Estimates for ideal, clean interfaces

compound, functional, remark, ideal work of separation [J/m2]
V3B2(110)/Bi12GeO20(110) stack, ML-r²SCAN+rVV10, this method failed a lab check: work of separation, 3.63